Estimates from a network trained on simulations for known or invented materials.

Calculations on the point defect Bi(Ge) in Al2BaGe2O8 feldspar with ML-r2SCAN with HSE06 band edges (remark: further charges may be stable) yield an E(+/0) - E_VBM of 3.34 eV.

Calculations on the point defect H(Al) in delta-aluminium hydroxide with ML-r2SCAN with HSE06 band edges (remark: further charges may be stable) yield an E(+/0) - E_VBM of 1.57 eV.

With ML-HSE06, we obtain for Ni on Si's site in Si17O6N14 (P21) (remark: further charges may be stable) an E(+/0) - E_VBM of 0.01 eV.

Calculations on Cl on S's site in HgS (C2/m) with ML-DD-RSH-CAM (remark: further charges may be stable) yield an E(+/0) - E_VBM of 2.02 eV.

With ML-HSE06, we obtain for the point defect Ti(Al) in tetragonal Ag2AlGaS4 (I-4) (remark: further charges may be stable) an E(+/0) - E_VBM of 1.28 eV.

Calculations on Cu on Mg's site in La2MgTiO6 (P21/c) with ML-r2SCAN with HSE06 band edges (remark: further charges may be stable) yield an E(+/0) - E_VBM of 1.65 eV.

With ML-r2SCAN with HSE06 band edges, we obtain for As on Be's site in Li3Be2ZnAs3 (P3m1) (remark: further charges may be stable) an E(+/0) - E_VBM of 0.52 eV.

With ML-HSE06, we obtain for the point defect O(F) in hexagonal BCaF2GaO3 (P63/m) (remark: further charges may be stable) an E(+/0) - E_VBM of 1.19 eV.

Calculations on the point defect Mg(Zr) in polar orthorhombic zirconium dioxide with ML-r2SCAN (remark: further charges may be stable) yield an E(+/0) - E_VBM of 0.96 eV.

Calculations on the point defect S(B) in tetragonal B2MgS4 (P4/nbm) with ML-r2SCAN+rVV10 with HSE06 band edges (remark: further charges may be stable) yield an E(+/0) - E_VBM of 1.14 eV.

With ML-HSE06, we obtain for the point defect La(Mg) in monoclinic As16Hg3Mg (P21) (remark: further charges may be stable) an E(+/0) - E_VBM of 0.98 eV.

With ML-DD-RSH-CAM, we obtain for the point defect V(S) in cubic calcium sulphide (CaS) (Fm-3m) (remark: further charges may be stable) an E(+/0) - E_VBM of 3.23 eV.